Approximate values from a learned model for possibly hypothetical materials

1. CoAl on Cd2SeTe(001): ML-r2SCAN interface energy 1.2 J/m²
2. VRh on Ge(001): ML-r2SCAN interface energy 0.3 J/m²
3. IrGa on H-terminated diamond(001): ML-r2SCAN interface energy 1.2 J/m²
4. RhGa on 3C-SiC(110): ML-r2SCAN interface energy 1.7 J/m²
5. IrO2 on CdS(10-10): ML-r2SCAN interface energy 0.3 J/m²
6. HfMo2 on Ga2AsP(110): ML-r2SCAN interface energy 0.4 J/m²
7. Hf2Ni on β-Ga2O3(010): ML-r2SCAN interface energy -2.8 J/m²
8. RhPb on α-Ga2O3(0001): ML-r2SCAN interface energy 1.2 J/m²
9. PdTe2 on GaSb(001): ML-r2SCAN interface energy 0.5 J/m²
10. Y3Ge5 on InP(001): ML-r2SCAN interface energy -0.2 J/m²
11. LaZn on Si(001): ML-r2SCAN interface energy -0.5 J/m²
12. Mo3Ga on GaN(000-1): ML-r2SCAN interface energy 1.9 J/m²
13. LaPt5 on Cd2SeTe(001): ML-r2SCAN interface energy 0.3 J/m²
14. Mg5Ga2 on AlN(0001): ML-r2SCAN interface energy 1.5 J/m²
15. GdB2 on GaP(001): ML-r2SCAN interface energy 0.0 J/m²
16. ZrGa on CdTe(110): ML-r2SCAN interface energy 0.4 J/m²